Estimates, from a fitted model

For each compound: ML-estimated band gap [electron volts]; ML-estimated compression modulus [GPa]; ML-estimated Debye temperature [K]; ML-estimated CTE [10⁻⁶/K]
Bi1.5Sb0.5Te0.6Se2.4 = 0.29, 44.7, 178, 15.3
Ca2Pb9Sn3NF25 = 4.10, 36.8, 191, 23.1
AlCdGaSe4 = 2.78, 42.6, 233, 8.7
Ba3Ca2Fe4TeO13 = 2.16, 112, 386, 10.9
CoPTe3 = 0.68, 33.7, 183, 13.6
K2SeF6 = 4.83, 20.7, 234, 38.7
Cu0.98In0.02O = 1.49, 121, 349, 9.9
Na3SeBr = 3.23, 23.5, 253, 32.3
Rb1.98Ag0.02Se3 = 1.42, 16.5, 157, 30.6
Sr0.4Ge0.6Se (Fm-3m) = 1.46, 40.7, 231, 16.9
Er2S2.85O0.15 = 2.70, 85, 280, 10.2
K2SnP0.1As1.9S6 = 1.93, 20.9, 209, 26.9
Na0.04K0.96AuCl4 = 2.28, 14.9, 130, 35.6
Ge4Pb2O9F2 = 4.10, 90, 344, 9.7
ZnSb2WO7 = 3.28, 63, 295, 10.8
Cd2PHO4 = 3.93, 67, 282, 12.2
BaTm2NiSe0.4O4.6 = 1.98, 124, 342, 11.5
Cd0.03Zn0.97I2 = 4.31, 14.4, 129, 22.7
Cs2Na2TiO4 = 4.37, 42.5, 262, 22.9
Al1.2Y0.8O3 = 6.48, 188, 729, 7.4
Gd2W0.97Ir0.03O6 = 3.76, 145, 376, 6.8
KYbSe2O8 = 3.52, 44.6, 300, 15.5
PrCuO3 = 0.56, 164, 431, 12.2
K0.08Li1.92MnO3 = 1.99, 110, 624, 16.8
OBr2 = 2.07, 11.0, 137, 37.3
MnP0.94As0.06S3 = 2.89, 33.6, 254, 12.6
BiLaS8V2 = 1.04, 46.2, 243, 11.9
Bi2SeBr1.16I0.84O11 = 3.68, 46.5, 228, 21.6
CeCdGeS4 = 2.29, 52, 261, 11.2
Mg0.91Zn0.09O = 6.91, 161, 858, 11.6
RbMg4As3 = 1.46, 32.0, 284, 20.7
Tl0.9SbAs0.1P2S6 = 2.21, 20.1, 191, 18.0